Task: estimate the ML-r2SCAN+rVV10 result for the Ta(110)–ML MoSi₂N₄ interface.
Answer: unrelaxed work of separation W_sep 0.35 J/m^2

Task: estimate the ML-r2SCAN+rVV10 result for the CoSi₂(110)–ML GaTe interface.
Answer: unrelaxed work of separation W_sep 0.65 J/m^2

Task: estimate the ML-r2SCAN+rVV10 result for the Y(0001)–ML α-In₂Se₃ (octahedral In down) interface.
Answer: unrelaxed work of separation W_sep 6.05 J/m^2

Task: estimate the ML-r2SCAN+rVV10 result for monolayer PtS2 on 1T-TaS2.
Answer: unrelaxed work of separation W_sep 0.28 J/m^2

Task: estimate the ML-r2SCAN+rVV10 result for the NbC(100)–ML PtS₂ interface.
Answer: unrelaxed work of separation W_sep 1.12 J/m^2

Task: estimate the ML-r2SCAN+rVV10 result for the Sn(100)–ML GeS interface.
Answer: unrelaxed work of separation W_sep 0.47 J/m^2

Task: estimate the ML-r2SCAN+rVV10 result for monolayer WSSe (Se side down) on TiN(100).
Answer: unrelaxed work of separation W_sep 0.55 J/m^2

Q: What does ML-r2SCAN+rVV10 give for the Ag(100)–ML ZrS₂ interface?
A: The unrelaxed work of separation W_sep is 0.88 J/m^2.